YCuSn6Bi5 (P1)
functional: ML-r2SCAN+rVV10
ρ0 × λ: 29.6 ×10⁻¹⁶ Ω m²

Ba5Sm3Cu4Ni6 (#162)
functional: ML-r²SCAN
ρ0 × λ: 28.9 ×10⁻¹⁶ Ω m²

SrPd4 (#74)
functional: ML-r²SCAN
ρ0 × λ: 16.1 ×10⁻¹⁶ Ω m²

Y2Pd5Au (#55)
functional: ML-r²SCAN
ρ0 × λ: 25.0 ×10⁻¹⁶ Ω m²

TmIrPtGa2 (#129)
functional: ML-r²SCAN
ρ0 × λ: 14.3 ×10⁻¹⁶ Ω m²

Ta4Ni2PtAu2 (#131)
functional: ML-r²SCAN
ρ0 × λ: 13.2 ×10⁻¹⁶ Ω m²

Cr2Mg9Al (#123)
functional: ML-r²SCAN
ρ0 × λ: 16.8 ×10⁻¹⁶ Ω m²

Hf4WC4N (#13)
functional: ML-r2SCAN+rVV10
ρ0 × λ: 17.7 ×10⁻¹⁶ Ω m²

ZnIn7NiAg2 (#87)
functional: ML-r²SCAN
ρ0 × λ: 13.3 ×10⁻¹⁶ Ω m²

Ca15Be2Au18F (#227)
functional: ML-r²SCAN
ρ0 × λ: 22.3 ×10⁻¹⁶ Ω m²

NiHg4 (Im-3m)
functional: ML-r²SCAN
ρ0 × λ: 27.3 ×10⁻¹⁶ Ω m²

Sc4AlC2 (Amm2)
functional: ML-r²SCAN
ρ0 × λ: 26.7 ×10⁻¹⁶ Ω m²

Zr3Mn6Al6GaAu (#123)
functional: ML-r²SCAN
ρ0 × λ: 25.5 ×10⁻¹⁶ Ω m²

ZrTaCr4 (#216)
functional: ML-r²SCAN
ρ0 × λ: 11.7 ×10⁻¹⁶ Ω m²

La3As2Ga4 (#12)
functional: ML-r²SCAN
ρ0 × λ: 28.7 ×10⁻¹⁶ Ω m²

FPt3P (#99)
functional: ML-r²SCAN
ρ0 × λ: 15.6 ×10⁻¹⁶ Ω m²

Co3Al5 (#15)
functional: ML-r²SCAN
ρ0 × λ: 41.5 ×10⁻¹⁶ Ω m²

La3Mg2Fe2Ni3Bi4 (#31)
functional: ML-r²SCAN
ρ0 × λ: 70 ×10⁻¹⁶ Ω m²

CaNiPdP2 (#146)
functional: ML-r²SCAN
ρ0 × λ: 18.3 ×10⁻¹⁶ Ω m²

IrNi9Sb2 (#123)
functional: ML-r²SCAN
ρ0 × λ: 13.8 ×10⁻¹⁶ Ω m²

Ca2Co4GeIn3 (#115)
functional: ML-r²SCAN
ρ0 × λ: 25.7 ×10⁻¹⁶ Ω m²

Zr6NiN (#2)
functional: ML-r²SCAN
ρ0 × λ: 20.8 ×10⁻¹⁶ Ω m²

Zn2Co3Ga (#194)
functional: ML-r²SCAN
ρ0 × λ: 14.5 ×10⁻¹⁶ Ω m²

VPd8In2 (#12)
functional: ML-r²SCAN
ρ0 × λ: 20.9 ×10⁻¹⁶ Ω m²

Pt4AlC (C2/c)
functional: ML-r²SCAN
ρ0 × λ: 15.5 ×10⁻¹⁶ Ω m²

Sr2MgPtBi4 (Amm2)
functional: ML-r2SCAN+rVV10
ρ0 × λ: 27.6 ×10⁻¹⁶ Ω m²

La2Rh4GaSi3 (#115)
functional: ML-r²SCAN
ρ0 × λ: 13.9 ×10⁻¹⁶ Ω m²

Sc5CaTe5 (#12)
functional: ML-r2SCAN+rVV10
ρ0 × λ: 29.2 ×10⁻¹⁶ Ω m²

Ba2ZrP3 (P21/c)
functional: ML-r2SCAN+rVV10
ρ0 × λ: 72 ×10⁻¹⁶ Ω m²

MgZnAl (#216)
functional: ML-r²SCAN
ρ0 × λ: 9.4 ×10⁻¹⁶ Ω m²

YFe5As (#28)
functional: ML-r²SCAN
ρ0 × λ: 24.2 ×10⁻¹⁶ Ω m²

YNi4Bi (#216)
functional: ML-r²SCAN
ρ0 × λ: 19.0 ×10⁻¹⁶ Ω m²